Approximate values: calculated results with some random noise added.

What does approximate HSE06 give for the barrier to long-range migration in three dimensions of Ga migration by the interstitial mechanism in Cu2O (Pn-3m, cuprite, charge +1)? 0.94 eV.
For C migration by the interstitial mechanism in MgO (Fm-3m, rock-salt, charge 0, unpaired electrons: 2), the approximate r2SCAN barrier to long-range migration in three dimensions is 2.57 eV.
Modelling migration of the lithium interstitial in β-Ga2O3 (1+ charge state) with approximate HSE06, one finds that the barrier to migration in the [0 1 0] direction is about 0.41 eV.
Approximate HSE06 barrier to long-range migration in three dimensions for migration of the phosphorus interstitial in zinc-blende BN (1- charge state) (remark: The r2SCAN search in the smaller supercell gave a path whose top lies 0.3 eV above this path's highest saddle in that same cell): about 5.39 eV.
As for Au migration by the interstitial mechanism in BAs (F-43m, zinc-blende, charge -1), the energy barrier for migration within the (1 1 -1) plane with approximate HSE06 comes out at 1.89 eV.
Going by approximate r2SCAN, the barrier to long-range migration in three dimensions for migration of the palladium interstitial in bixbyite In2O3 (2+ charge state, unpaired electrons: 2) (remark: The lowest form's or the saddle's largest moves, in the smaller cell and then in HSE06, add up to over 0.8 Å, so HSE06's value is less sure; If the spin changes on the way, to 0 unpaired electrons, the barrier in r2SCAN could be as low as 1.35 eV; If the spin changes on the way, to 0 unpaired electrons, the barrier in HSE06 could be as low as 1.25 eV) should be about 2.19 eV.
For migration of the arsenic interstitial in rutile SnO2 (3+ charge state) (remark: r2SCAN's barrier changed by -0.36 eV from the smaller supercell to the larger, so it may not be converged in the cell's size), we find the approximate r2SCAN barrier to long-range migration in three dimensions to be 1.70 eV.
As for N migration by the vacancy mechanism in Al2O3 (C2/m, θ-phase, on O's site, paired with a vacancy of O, charge +1), the barrier to migration in the [0 1 0] direction with approximate HSE06 comes out at 3.2 eV.
This section concerns gallium-vacancy-assisted migration of gallium-site yttrium in zinc-blende GaP (3- charge state), whose barrier to long-range migration in three dimensions in approximate HSE06 is 2.23 eV.
Modelling migration of the cobalt interstitial in bulk 2H-WSe2 (1+ charge state, unpaired electrons: 2) with approximate r2SCAN, one finds that the energy barrier for migration within the (0 0 1) plane is 0.8 eV.
In this work, the barrier to migration in the [0 0 1] direction for migration of the aluminum interstitial in polar orthorhombic HfO2 (3+ charge state) (remark: 1 of the search's elastic bands or relaxations gave no result, which could hide a lower path) at the approximate r2SCAN level is about 2.0 eV.
The approximate r2SCAN number for the energy barrier for migration within the (0 0 1) plane of migration of the silicon interstitial in bulk 2H-WS2 (neutral charge state) is 0.7 eV.
Method: approximate HSE06; property: energy barrier for migration within the (0 0 1) plane; structure: nitrogen-vacancy-assisted migration of nitrogen-site phosphorus in wurtzite AlN (1+ charge state); value: about 4.65 eV.
Approximate r2SCAN barrier to long-range migration in three dimensions for N migration by the interstitial mechanism in ZrSiO4 (I41/amd, zircon-type, charge -3): about 1.9 eV.
The approximate r2SCAN number for the barrier to long-range migration in three dimensions of germanium-vacancy-assisted migration of germanium-site oxygen in diamond-cubic Ge (neutral charge state) (remark: At the lowest form or the saddle a carrier is only weakly bound, and spreads over much of the supercell) is 0.8 eV.
